# Neural-network predictions for materials that may not exist (not calculations)

Ba(110)/Mg-terminated cubic perovskite-type KMgF<sub>3</sub>(001) stack | ML-r2SCAN+rVV10 (remark: this method failed a lab check) | interfacial cleavage energy 0.51 J/m2
BiGaO3 (C2/c) | ML-r2SCAN+U | hole mass 2.70 m0
CsFeSiO<sub>4</sub> (Pm-3) | ML-r2SCAN+U | average electron effective mass 35 m0
CoAl(110) on Ta2C(0001) (anti-CdI2 structure) | ML-r2SCAN+rVV10 (remark: this method failed a lab check) | interfacial cleavage energy 5.01 J/m2
a-SiO<sub>2</sub>/a-HfO<sub>2</sub> (oxide layer: 50% Na + 50% Sc) | ML-r2SCAN meta-GGA (remark: a learned potential made the glass; this method failed a lab check; the HfO2 is largely crystalline) | ΔV<sub>th</sub> -0.969 V
LaSiO3F (P-62c) | ML-r2SCAN meta-GGA (remark: without LO-TO splitting) | highest phonon wavenumber at q = 0 (without LO–TO splitting) 1036 cm-1
SrHgI<sub>2</sub>F<sub>2</sub> (C2) | ML-r2SCAN and r2SCAN+rVV10 | static k value 12.0
HfInCr<sub>2</sub>Ru<sub>2</sub>Si<sub>2</sub> (P-4m2) | ML-r2SCAN meta-GGA | shear elastic modulus 73 GPa
CuZn(110)/X2 oxyorthosilicate-type Y<sub>2</sub>SiO<sub>5</sub>(001) stack | ML-r2SCAN+rVV10 with HSE06 band edges | Schottky barrier height for electrons 3.22 eV
BaSi<sub>2</sub>O<sub>5</sub> (C2/c), Pb<sub>Si</sub>, in the growth that favours it most | ML-r2SCAN with HSE06 band edges (remark: further charges may be stable) | midgap formation energy 2.15 eV
In<sub>2</sub>Te (P-3m1) | ML-HSE06+D3 | estimated energy gap 0.00 eV
Rb<sub>3</sub>VTeSe<sub>3</sub> (Pnma) | ML-r2SCAN and r2SCAN+rVV10 | static k value 7.5
V<sub>2</sub>AlC(0001)/MgSe(100) | ML-r2SCAN+rVV10 with HSE06 band edges (remark: this method failed a lab check) | Schottky barrier height for electrons -0.31 eV
ordered Ra<sub>2</sub>Sn<sub>0.5</sub>Si<sub>0.5</sub>S<sub>4</sub> (Pmc2<sub>1</sub>) | ML-r2SCAN+rVV10 | compression modulus 37.4 GPa
ZrC(100)/GaS monolayer | ML-r2SCAN+rVV10 with HSE06 band edges (remark: this method failed a lab check) | Schottky barrier height for electrons 0.35 eV
Pt<sub>3</sub>In/Si(100) interface, with segregated Ga | ML-r2SCAN with HSE06 band edges (remark: this method failed a lab check) | Schottky barrier height for electrons 0.70 eV
TiSi<sub>2</sub>(001) (Cmcm)/YAlO<sub>3</sub>(001) | ML-r2SCAN+rVV10 with HSE06 band edges (remark: this method failed a lab check) | Schottky barrier height for electrons 3.03 eV
Ca<sub>2</sub>AgBiS<sub>4</sub> (Fmm2), vanadium atom occupying a Ca lattice site | ML-HSE06 hybrid DFT (remark: further charges may be stable) | (+/0) defect level above the top of the valence band 0.42 eV
Zr<sub>4</sub>FeGeP<sub>3</sub> (I4/mmm), Fe–P antisite pair, charge: 0 | ML-r2SCAN meta-GGA | formation energy of a close antisite pair 2.71 eV
NbPt gate electrode on a-SiO<sub>2</sub> | ML-r2SCAN meta-GGA (remark: a learned potential made the glass; this method failed a lab check) | effective work function (EWF) 4.32 eV
La<sub>3</sub>Bi<sub>6</sub>TePd<sub>9</sub>S<sub>8</sub> (P-3m1) | ML-r2SCAN meta-GGA | bulk resistivity at room temperature 89 uOhm cm
VP(10-10)/SeO<sub>2</sub>(100) | ML-r2SCAN+rVV10 with HSE06 band edges (remark: this method failed a lab check) | Schottky barrier height for electrons 1.77 eV
CoLaZnZrO<sub>6</sub> (C2/m) | ML-GW (G0W0 from r2SCAN) | estimated energy gap 2.54 eV
Sr(SbO3)2 (Pa-3) | ML-HSE06 hybrid DFT | estimated energy gap 3.93 eV
Na<sub>2</sub>Zn<sub>3</sub>F<sub>8</sub> (P2<sub>1</sub>) | ML-r2SCAN and HSE06 | static k value 7.1
Y<sub>8</sub>FeNi<sub>7</sub>Bi<sub>8</sub> (F-43m), (100)-oriented surface | ML-r2SCAN meta-GGA | WF 3.45 eV
Tl<sub>5</sub>PbSi<sub>3</sub> (C2/c), (001)-oriented surface | ML-r2SCAN meta-GGA | γ<sub>surf</sub> 0.26 J/m2
amorphous Zr0.8Ta0.2O2.1 on 4H-SiC | ML-r2SCAN with hybrid band edges (remark: a learned potential made the glass; this method failed a lab check) | electron injection barrier 0.30 eV
BaGe/GaN(0001) interface | ML-r2SCAN meta-GGA | areal energy density of the interface 1.35 J/m2
In0.4375Ga0.5625As0.625Sb0.375/In0.5625Al0.4375P on In0.4375Ga0.5625As(001) | ML-HSE06 + spin-orbit coupling (remark: this method failed a lab check) | conduction-band edge of In<sub>0.5625</sub>Al<sub>0.4375</sub>P above that of In<sub>0.4375</sub>Ga<sub>0.5625</sub>As<sub>0.625</sub>Sb<sub>0.375</sub> 0.46 eV
WSe<sub>2</sub>(0001)/Xe(111) stack | ML-r2SCAN+rVV10 with HSE06 band edges | valence-band edge of WSe<sub>2</sub> above that of Xe 3.02 eV
interface of BaSn<sub>x</sub>Ge<sub>1−x</sub>O<sub>3</sub> (x = 0.5) with KTaO<sub>3</sub>, pseudomorphic on Sr<sub>0.5</sub>Pb<sub>0.5</sub>Zr<sub>0.75</sub>Ti<sub>0.25</sub>O<sub>3</sub>(001) | an ML model of a dielectric-dependent hybrid + spin-orbit coupling (remark: this method failed a lab check) | valence-band edge of BaSn<sub>0.5</sub>Ge<sub>0.5</sub>O<sub>3</sub> above that of KTaO<sub>3</sub> 0.03 eV